Estimates, from a fitted model

For each compound: ML-estimated band-gap energy [eV]; ML-estimated Young's modulus E [gigapascals]; ML-estimated Debye temperature [kelvin]; ML-estimated shear modulus [GPa]; ML-estimated thermal conductivity [W/(m K)]
Ba6FeC2N7 (P21212), 1.33, 53, 233, 21, 1.34
GaCu(PSe3)2 (P2/c), 1.67, 35.4, 181, 14, 2.05
rubidium cesium lutetium selenide Rb0.02Cs0.98Lu7Se11, 1.72, 61, 192, 24, 1.47
Ba3CaMn2O12Si3, 4.46, 107, 416, 43, 1.71
cerium neodymium manganese phosphide Ce0.85Nd0.15Mn4P12, 0.11, 245, 630, 100, 9.0
K2CdSn4GeTe8, 0.70, 27.8, 147, 11, 0.400
Cs2SnI4.68Br1.32, 1.43, 13.4, 102, 5.2, 0.385
rubidium cesium zirconium bromide Rb0.08Cs1.92ZrBr6, 3.58, 17.8, 127, 7.1, 0.490